Neural-network predictions:

ML-hybrid DFT (HSE06) gives CdMgTe2 (space group P3m1, no. 156) a clamped-ion dielectric permittivity ε(∞) of 5.9.

ML-DFT (r2SCAN) predicts that C9H10CeNO12 (space group P-1) has a r2SCAN-calculated ε_inf of 3.1.